{"formula": "hexagonal BeO (10-10)/cubic InP (110) interface", "xc": "ML-r2SCAN+rVV10 with HSE06 band edges", "valence band step from InP to BeO [eV]": -3.17}
{"formula": "P4/nmm CaHI(001) on I4/mcm BaTe2(112)", "xc": "ML-r2SCAN+rVV10 with HSE06 band edges", "valence band step from BaTe2 to CaHI [eV]": -2.73}
{"formula": "hexagonal ZnO (10-10)/cubic Ge (111) interface", "xc": "ML-r2SCAN+rVV10 with HSE06 band edges", "valence band step from Ge to ZnO [eV]": -2.44}
{"formula": "ε-GaSe (0001)/monoclinic AlGa3N4 (010) [wurtzite (11-20)] interface", "xc": "ML-r2SCAN+rVV10 with HSE06 band edges", "valence band step from AlGa3N4 to GaSe [eV]": 0.92}
{"formula": "cubic CaO (100)/antifluorite K2Te (110) interface, coincidence cell 2", "xc": "ML-r2SCAN+rVV10 with HSE06 band edges", "valence band step from K2Te to CaO [eV]": -0.95}
{"formula": "rhombohedral GeTe (11-20)/trigonal HfSe2 (0001) interface", "xc": "ML-r2SCAN+rVV10 with HSE06 band edges", "valence band step from HfSe2 to GeTe [eV]": 0.82}
{"formula": "cubic Cs2TeBr6 (111)/trigonal CaI2 (0001) interface", "xc": "ML-r2SCAN+rVV10 with HSE06 band edges", "valence band step from CaI2 to Cs2TeBr6 [eV]": 0.53}
{"formula": "rhombohedral Sr2NBr (0001)/tetragonal La2Pd2O5 (100) interface", "xc": "ML-r2SCAN+rVV10 with HSE06 band edges", "valence band step from La2Pd2O5 to Sr2NBr [eV]": 0.23}